The numbers that follow are not calculations or measurements: all are machine-learned estimates of what the specified method would give. Some random noise has been added.

Estimated HSE06 vacancy-dopant cluster binding energy (amount by which the neutral cluster lies below all its isolated neutral parts) for the vacancy-centred Ga3BV cluster in silicon: 4.3 eV.
For the nearest-neighbour configuration of one B atom in an interstitial position and one N atom in an interstitial position in Ge (Fd-3m), estimated HSE06 gives the neutral-pair binding energy as about 3.54 eV.
Estimated HSE06 predicts the neutral-pair binding energy for the first-neighbour pair formed by one P atom in place of a host Ge atom and the Ca_Ge substitutional defect in SiGe, ordered as zinc blende (the real alloy is random) to be about 1.5 eV.
Estimated HSE06 binding energy (neutral pair relative to its separate neutral parts, positive if bound) for an interstitial Nb atom directly beside a single Te atom replacing Ge in germanium: 0.8 eV.
Within the estimated HSE06 approximation, the pair binding energy for the nearest-neighbour pair of one Ni atom in place of a host Ge atom and an interstitial C atom in SiGe, ordered as zinc blende (the real alloy is random) (remark: all defects neutral) takes the value 2.39 eV.
Based on estimated HSE06, the defect binding energy (pair and separate parts all uncharged, positive means bound) for the first-neighbour pair formed by substitutional Nb on the Ge site and In occupying one Ge site in germanium is estimated at 0.7 eV.
Our estimated HSE06 estimate of the binding energy (separated minus paired, all defects neutral) for the Ni_i defect as a nearest neighbour of the Cl_i defect in germanium is 0.5 eV.
Our estimated HSE06 estimate of the overall binding energy for a dopant-vacancy complex of composition C2As2V in germanium (remark: all defects neutral) is about 3.70 eV.
With exchange and correlation described by estimated HSE06, the pairwise binding energy for substitutional Y on the Si site as a nearest neighbour of interstitial Zr in Si (Fd-3m) (remark: all defects neutral) is about 2.6 eV.
Within estimated HSE06, the neutral complex binding energy for a defect pair in germanium with the Si-on-Ge substitution next to Li at an interstitial site comes to about 0.0 eV.
Density functional theory with estimated HSE06 puts the pair binding energy (energy of the isolated neutral defects minus that of the neutral pair) for the nearest-neighbour pair of the O_i defect and substitutional Ag in Ge (Fd-3m) at 0.4 eV.
The value we adopt for the estimated HSE06 defect binding energy (pair and separate parts all uncharged, positive means bound) of Bi substituting for Ge and W substituting for Si in adjacent positions in the SiGe (F-43m) lattice is about 1.22 eV.
We consider a vacancy with one Mg on neighbouring lattice sites in Ge with an extra Mo atom between lattice sites attached, for which the estimated HSE06 interstitial trapping energy (energy before capture minus energy after, neutral charge states throughout) is 2.7 eV.
Density functional theory with estimated HSE06 puts the trap binding energy (last interstitial only, all species neutral, positive if trapped) for a single N3V defect in germanium after capturing a single Zr interstitial at 4.2 eV.
If estimated HSE06 is used for SiGe with the Na-on-Si substitution sitting right next to an extra Zn atom between lattice sites, the resulting pair binding strength (energy by which the neutral pair lies below its separate neutral constituents) is 3.81 eV.
